Within ML-r²SCAN+rVV10, melt-quenched amorphous P₀.₂₁Se₀.₇₉ (remark: a learned potential made the glass) is found to have a Young's modulus of 13.3 GPa.
Within ML-r²SCAN+rVV10, melt-quenched amorphous La₀.₇₉Ga₀.₂₁O₁.₅ (remark: a learned potential made the glass) is found to have a Young's modulus of 80 GPa.